Formula; Symmetry; Case; Theory; Remark; Result
interface of Y0.5La0.5ScO3 with KTaO3 grown on NdGaO3(001); -; -; an ML model of a dielectric-dependent hybrid + spin-orbit coupling; this method failed a lab check; conduction band offset (KTaO3 relative to La0.5Y0.5ScO3) -2.77 eV
CaAu3Ge2; C2/m; -; ML-DFT-r2SCAN; -; enthalpy of formation -0.37 eV per atom
ordered GaTe0.75Se0.25; P63/mmc, #194; -; ML-r2SCAN+rVV10; -; B0 27.2 GPa
amorphous Al0.62Y0.38O0.93N0.38; -; -; ML-r2SCAN+rVV10; a learned potential made the glass; formation energy relative to the pure elements -2.86 eV per atom
Zr2NiOs3Si4; P-4m2; neutral Zr vacancy, Zr-rich; ML-DFT-r2SCAN; -; energy of formation 4.28 eV
YCu2Ir2; I4/mmm; -; ML-DFT-r2SCAN; -; electrical resistivity at 300 K 24.0 μΩ-cm
RuRh6Zn; P4/mmm, #123; -; ML-DFT-r2SCAN; -; estimated energy gap 0.00 eV
TiN (001)/Li3PO4 (110) (lithiophosphate type); -; -; ML-r2SCAN+rVV10 with HSE06 band edges; -; n-type Schottky barrier height 3.07 eV
SrY3HfN5; P21/m, #11; -; ML-r2SCAN+rVV10; -; hole eff. mass 0.69 m₀
PtCoO2 (0001)/triclinic HfZrO4 (110) [baddeleyite (110)] stack; -; -; ML-r2SCAN+rVV10 with HSE06 band edges; this method failed a lab check; n-type Schottky barrier height 2.08 eV
NiAl(110) on Li2SiO3(100) (lithium metasilicate structure); -; -; ML-r2SCAN+rVV10 with HSE06 band edges; -; n-type Schottky barrier height 3.24 eV
Tl (0001)/CaCO3 (10−14) (calcite type); -; -; ML-r2SCAN+rVV10 with HSE06 band edges; -; n-type Schottky barrier height 3.14 eV